# Neural-network predictions for known or invented materials (not calculations)

| Compound | Space group | Case | Method | Remark | Result |
|---|---|---|---|---|---|
| Al0.25Ga0.75As0.625Sb0.375/In0.375Al0.625As0.75P0.25 interface (substrate: GaSb(001)) | - | - | ML-HSE06+SOC | this method failed a lab check | hole barrier from the first layer into the second 0.5 eV |
| interface between TiSi3 and a-HfO2, with 4.5 O/nm² at the interface | - | - | ML-r2SCAN | a learned potential made the glass; this method failed a lab check | effective work function 3.9 eV |
| CuAu(101) on corundum-structured Al2O3(01−12) | - | - | ML-r²SCAN+rVV10 with HSE06 band edges | - | electron barrier 4.4 eV |
| La11AlZnCo4Ge7 | Cm, no. 8 | - | ML-r²SCAN, quasi-harmonic to first order | - | mean linear thermal expansion at 300 K by r2SCAN 12 10⁻⁶/K |
| Be(0001) on Al-ended LiAlO2(101) (γ-LiAlO2 structure) | - | - | ML-r²SCAN+rVV10 | this method failed a lab check | work of separation 1.5 J/m² |
| Bi3H31Au2C17N6 | P21 | - | ML-r²SCAN+rVV10 | - | hole mass 1.5 m_e |
| amorphous SiO2/HfO2 stack with a layer of beryllium oxide | - | - | ML-r2SCAN | a learned potential made the glass; this method failed a lab check; the HfO2 is largely crystalline | threshold shift 0.05 V |
| CuAg2Zn8 | C2/m, no. 12 | Ag interstitial migration, path: the easiest | ML-r²SCAN on a learned potential's paths | - | migration barrier 0.2 eV |
| a-Se74Sb13Si13 | - | - | ML-r²SCAN+D3 | a learned potential made the glass | formation energy -0.2 eV/atom |
| Sn2Sc3Zn2 | R-3m | - | ML-r2SCAN | - | shear modulus 40 GPa |
| Ca5Zn8P12Se4N26 | P2, no. 3 | (101) slab, from the bulk band edges | ML-r2SCAN | - | ionization potential 5.4 eV |
| Rb6CaF8 | Fm-3m | F vacancy | ML-DD-RSH-CAM | further charges may be stable | transition level above valence band (0/-1) 9.3 eV |
| InNbS4 | P4122 | - | ML-r²SCAN+rVV10 | - | predicted band gap 0.1 eV |
| C10H8FNO4 | P-1 | - | ML-r²SCAN+rVV10 | - | predicted band gap 2.7 eV |
| MgS/AlxGa1−xAs (x = 0.1875) interface (substrate: Cd0.375Mg0.625Se(110)) | - | - | ML-HSE06+SOC | this method failed a lab check | electron barrier from the first layer into the second -0.8 eV |
| amorphous Sb22K17S61 | - | - | ML-r2SCAN | a learned potential made the glass | static dielectric constant 14 |
| Cs2CuPS4 | Fddd, no. 70 | (111) slab, from the bulk band edges | ML-HSE06 | - | ionization potential 4.4 eV |
| YCu2SiNiOs | Pm, no. 6 | - | ML-r2SCAN | - | resistivity at 300 K 34 μΩ cm |
| Co7Ir | Fm-3m, no. 225 | - | ML-PBEsol | - | resistivity at 300 K 9 μΩ cm |
| MgSO4 | Cmcm | W on Mg's site, in the growth that favours it most | ML-r²SCAN with HSE06 band edges | further charges may be stable | formation energy with Fermi level in mid gap 3.8 eV |
| Nb2GeIr5 | Amm2 | - | ML-r2SCAN | - | plasma frequency 3.0 eV |
| film of hexagonal ZnS(10-10) on Sr2Nb2O7(010) | - | - | ML-r²SCAN+rVV10 with HSE06 band edges | - | valence offset (film less substrate) 2.1 eV |
| CaScSi4N7 | P63mc, no. 186 | - | ML-r2SCAN | - | electronic permittivity 4.9 |
| film of a-Al0.7B0.3O0.6N0.6 on ML MoTe2 | - | - | ML-r²SCAN with hybrid band edges | a learned potential made the glass; this method failed a lab check | electron barrier 1.6 eV |